Surrogate-model predictions

compound, theory, remark, result
RuAl(110)/Mo2C(010), ML-predicted r²SCAN+rVV10, -, separation work 4.47 J/m2
Ti2AlN(10-10)/NbB(111), ML-predicted r²SCAN+rVV10, -, separation work 2.69 J/m2
PdSi(101)/KErS2(0001), ML-predicted r²SCAN+rVV10, this method failed a lab check: work of separation, separation work 0.37 J/m2
P-6m2 NbN(10-10) on F-43m TbNiSb(100), ML-predicted r²SCAN+rVV10, this method failed a lab check: work of separation, separation work 1.94 J/m2
TiSe2(0001)/TaSb2(20-1), ML-predicted r²SCAN+rVV10, -, separation work 0.44 J/m2
P63/mmc Co(10-10) on Pm-3m RbCaF3(110), ML-predicted r²SCAN+rVV10, this method failed a lab check: work of separation, separation work 0.67 J/m2
FeRh(111)/cubic La(111), ML-predicted r²SCAN+rVV10, -, separation work 3.22 J/m2
NbTe2(20-1)/CoF2(101), ML-predicted r²SCAN+rVV10, this method failed a lab check: work of separation, separation work 0.39 J/m2
Zr3Al3C5(0001)/Ta2C(01-11), ML-predicted r²SCAN+rVV10, -, separation work 2.9 J/m2
TiAlN2(110) [rock salt (100)]/MnPd(101), ML-predicted r²SCAN+rVV10, -, separation work 1.83 J/m2
GeSe(100)/tetragonal BaTiO3(110), ML-predicted r²SCAN+rVV10, -, separation work 0.48 J/m2
Ibam Na3AgO2(110) on I-42d AgAlSe2(101), ML-predicted r²SCAN+rVV10, -, separation work 2.05 J/m2
P63/mmc Ti(10-11) on P6/mmm ThIr5(0001), ML-predicted r²SCAN+rVV10, -, separation work 6.79 J/m2
I4/mmm NbPd3(112) on P63/mmc Pm(0001), ML-predicted r²SCAN+rVV10, -, separation work 3.38 J/m2
LiPb(11-20)/Ag(100), ML-predicted r²SCAN+rVV10, -, separation work 1.51 J/m2
CdCl2(0001)/Xe(111), ML-predicted r²SCAN+rVV10, -, separation work 0.11 J/m2
In(001)/TaON(100), ML-predicted r²SCAN+rVV10, this method failed a lab check: work of separation, separation work 0.73 J/m2
Pd(111) on a ThO2(110) substrate, ML-predicted r²SCAN+rVV10, this method failed a lab check: a work of adhesion's change between two substrates, ideal work of separation (W_sep) 1.38 J/m2
Gd2BiO2(001)/Ru4Si3(001), ML-predicted r²SCAN+rVV10, -, separation work 2.94 J/m2
Nb3Au(100)/HfSi(210), ML-predicted r²SCAN+rVV10, -, separation work 3.89 J/m2
Ag(100)/InVO4(001), ML-predicted r²SCAN+rVV10, this method failed a lab check: work of separation, separation work 1.66 J/m2
PtIn2(111)/Co2FeAl(111), ML-predicted r²SCAN+rVV10, -, separation work 2.56 J/m2
F-43m ZnS(100) on P-4m2 InGaP2(112) [zincblende (110)], ML-predicted r²SCAN+rVV10, -, separation work 0.76 J/m2
SmRh(111)/Cu3Al(001), ML-predicted r²SCAN+rVV10, -, separation work 3.29 J/m2
NbC(100)/AuSn4(010), ML-predicted r²SCAN+rVV10, -, separation work 1.21 J/m2
Ba3SnO(100)/SrMg(100), ML-predicted r²SCAN+rVV10, -, separation work 1.2 J/m2
NbIr(101)/CaCd2Sb2(01-11), ML-predicted r²SCAN+rVV10, this method failed a lab check: work of separation, separation work 1.84 J/m2
Al(100)/hexagonal C(0001), ML-predicted r²SCAN+rVV10, -, separation work 0.29 J/m2
AgCd2GaS4(100)/Nd2O2S(0001), ML-predicted r²SCAN+rVV10, -, separation work 0.65 J/m2
Na(110)/Mg3P2(110), ML-predicted r²SCAN+rVV10, this method failed a lab check: work of separation, separation work 0.66 J/m2
YB6(111)/YPO4(110), ML-predicted r²SCAN+rVV10, this method failed a lab check: work of separation, separation work 1.14 J/m2
MgPd(110)/YP(100), ML-predicted r²SCAN+rVV10, -, separation work 1.43 J/m2